Machine-learning estimates, not calculations

4H-silicon carbide (No. 186), vanadium hopping between interstitial positions, singly positive by ML-predicted r2SCAN meta-GGA -> migration barrier 3.01 eV